Learned estimates of DFT results for real and hypothetical materials (not first-principles results).

monoclinic Rb5Na3InClF10 in C2/c, monoclinic by ML-r²SCAN+rVV10 → hole mass 15.1 m_e
Ca2ScNpO6 in Fm-3m by ML-r2SCAN → hole mass 5.0 m_e
rhombohedral TlNi(BO3)2 in R-3, rhombohedral by ML-r²SCAN+U → hole mass 1.57 m_e
monoclinic Li7Zn2In8PS16 in C2/m, monoclinic by ML-r²SCAN+rVV10, without spin-orbit coupling, averaged at 300 K, over all directions → mean hole mass 0.99 mₑ
Na2Cd(PO4)F in Pnma by ML-r2SCAN → hole mass 3.20 m_e
AgBiNpSe4 in Imma by ML-r²SCAN+rVV10 → hole mass 1.01 m_e
K3As in P63cm by ML-r²SCAN+rVV10 → hole mass 5.2 m_e
tetragonal MgIn2GeSb4 in I-4, tetragonal by ML-HSE06 with spin-orbit coupling where it matters, averaged at 300 K, over all directions → mean hole mass in HSE06 0.289 mₑ
tetragonal Ga2SiTe in I-42d, tetragonal by ML-r2SCAN → hole mass 0.33 m_e
FrBe2InF8 in C2/m by ML-r2SCAN → hole mass 13.4 m_e
triclinic Ba4FeCuSeO7 in P-1, triclinic by ML-HSE06 → hole mass 4.5 m_e
RbBBr4 in Cmcm by ML-r²SCAN+rVV10 → hole mass 2.80 m_e
orthorhombic SrLu2O4 in Pnma, orthorhombic by ML-r2SCAN → hole mass 2.81 m_e
orthorhombic RbVB2O6 in Pmn21, orthorhombic by ML-r2SCAN → hole mass 4.2 m_e
monoclinic LiRhCl4 in C2/c, monoclinic by ML-r2SCAN → hole mass 4.0 m_e
orthorhombic SrLu2Se4 in Pnma, orthorhombic by ML-r2SCAN → hole mass 0.66 m_e
HgCdSi2As4 in Pc by ML-r2SCAN → hole mass 0.37 m_e
C15H17NSe in P21 by ML-r²SCAN+rVV10 → hole mass 7.5 m_e
monoclinic KTi2MnCl11 in P21/m, monoclinic by ML-r²SCAN+U → hole mass 13.7 m_e
cobaltite (CoAsS) by ML-HSE06 with spin-orbit coupling where it matters, averaged at 300 K, over all directions → mean hole mass in HSE06 0.61 mₑ
cubic GaB26As27 in F-43m, cubic by ML-r2SCAN → hole mass 0.35 m_e
triclinic K8CePu3I8Cl16 in P-1, triclinic by ML-r²SCAN+rVV10 → hole mass 5.8 m_e
orthorhombic Zr2MoO4(PO4)2 in Pbcn, orthorhombic by ML-r2SCAN → hole mass 9.2 m_e
orthorhombic PbSc2O4 in Pnma, orthorhombic by ML-r²SCAN+rVV10 → hole mass 1.52 m_e
triclinic P8H14Se4 in P-1, triclinic by ML-r²SCAN+rVV10 → hole mass 2.05 m_e
trigonal NaAgPtF6 in P-31c, trigonal by ML-r2SCAN → hole mass 6.0 m_e
monoclinic YRhB2O6 in Cc, monoclinic by ML-r2SCAN → hole mass 4.6 m_e
Mg2CaO4 in I41/amd by ML-r2SCAN → hole mass 2.50 m_e
Ba3Ra2Be5Ge10S30 in C2 by ML-r²SCAN+rVV10 → hole mass 3.3 m_e
orthorhombic Sr7SiN6 in Pbcn, orthorhombic by ML-r2SCAN → hole mass 5.9 m_e
orthorhombic K2Fe2(SO4)3 in P212121, orthorhombic by ML-r²SCAN+U → hole mass 36 m_e
Ba3RaCa4O8 in P4/nmm by ML-r2SCAN → hole mass 1.33 m_e